Values estimated by a neural network for possibly hypothetical materials (not first-principles results)

Compound, Space group, Method, Energy of adsorption of hydrogen from D4-corrected HSE06 [eV]
(0 0 1)-oriented BaRhN surface, P42/mmc, an ML model of the study of adsorption in HSE06+D4 (starting from r²SCAN's structures), -0.24
(1 0 0)-oriented LiPr4Ge4 surface, Pnma, an ML model of the study of adsorption in HSE06+D4 (starting from r²SCAN's structures), -0.82